* catamarcaite Cu₆GeWS₈: ML-DFT (r2SCAN) conduction-band effective mass 0.73 m0
* Mn₄La₃CeO₁₀ in Pc: ML-r2SCAN+U conduction-band effective mass 1.63 m0